CdS₂Zn (Cm, monoclinic) by ML-r²SCAN -> hole polaron binding energy 45 meV
Cd₃MgO₄ (Cmmm, orthorhombic) by ML-r²SCAN -> m_h* along c 1.17 m0
Ca₂CdMg₉SnZn (I4̄, tetragonal) by ML-r²SCAN -> mean interband ε″ (800–2500 nm) 64.3
Ag₂Cu₅Zn (Pbam, orthorhombic) by ML-r²SCAN -> minimum Drude plasma frequency over polarization directions 7.75 eV
HfB₂(112̄0) (P6/mmm) on a CaO(100) (Fm3̄m) substrate by ML-r²SCAN+rVV10 -> shortest nearest-neighbour distance across the interface 1.92 Å
Ir₃La₂Pd₃TaZn (P1, triclinic) by ML-r²SCAN -> D(E_F) 0.448 per eV per atom
Ti6Ru5Ir (Im-3) by ML-r²SCAN -> mean interband ε″ (800–2500 nm) 18.9
EuMgZn2Ni3Ge2 (I-4m2) by ML-PBEsol -> Fermi-level spin polarization magnitude 0.8 %
O₆Sr₂UY (P2₁/c, monoclinic) by ML-r²SCAN+U -> magnetic ordering temperature in the mean-field approximation 6.6 K
Al₂GeRu₂Sn₄Ti (Ima2, orthorhombic) by ML-r²SCAN -> visible light transmittance of a 10 nm film 17.5 %
Hf4SnC2Sb (P-6m2) by ML-r²SCAN -> reflectance at 450 nm 44.0 %
AgMo₂O₁₂V₂Zn₃ (C2/m, monoclinic) by ML-r²SCAN+U -> bulk modulus B 180 GPa